a-Si13As9Se78 was studied in ML-r²SCAN+rVV10 (remark: a learned potential made the glass), where its density ρ equals 3.90 g cm⁻³.
Within ML-r²SCAN+rVV10, amorphous 83SiO2-17Na2O (mol%) (remark: a learned potential made the glass) is found to have a density ρ of 2.31 g cm⁻³.